Estimated by a model fitted to DFT

At the estimated hybrid DFT (HSE06) level, a N-on-O substitution adjacent to an As-on-Sn substitution (N_O–As_Sn) in tetragonal rutile SnO₂ shows an association energy for Fermi level at the conduction band minimum (> 0 is attractive) of 0.96 eV.
According to ML-predicted hybrid DFT (HSE06), Ni on Zn's site next to interstitial Ni in zinc-blende ZnSe (F-43m) has an association energy for Ni_Zn¹⁻ + Niᵢ⁰ ⇌ (Ni_Zn-Niᵢ)¹⁻ (> 0 is attractive) of 0.45 eV.
At the estimated hybrid DFT (HSE06) level, an Y-on-Ti substitution adjacent to a Fe-on-Ti substitution (Y_Ti–Fe_Ti) in tetragonal SrTiO₃ shows an association energy for Fe_Ti¹⁺ + Y_Ti¹⁻ + h⁺ ⇌ (Fe_Ti-Y_Ti)¹⁺ (> 0 is attractive) of 0.19 eV.
According to ML-hybrid DFT (HSE06), a Nb-on-Ga substitution adjacent to a Ge-on-Zn substitution (Nb_Ga–Ge_Zn) in Ga1 In1 O4 Zn1 (P2/m) (alloy with ordered site occupancy) has an association energy for Ge_Zn²⁺ + Nb_Ga²⁺ ⇌ (Ge_Zn-Nb_Ga)⁴⁺ (> 0 is attractive) of -1.09 eV.